## BeZnSi2As4 (I-4), Ge on Zn's site
an ML model of the study of a defect (r2SCAN, against HSE06's band edges) results
remark: further charges may be stable
E_form (mid-gap Fermi level, growth conditions favoring the defect): 1.38 eV

## GaTaO4 (Pbcn), Ta vacancy, in the growth that favours it most
ML-r2SCAN with HSE06 band edges results
remark: further charges may be stable
E_form (EF at midgap): 6.63 eV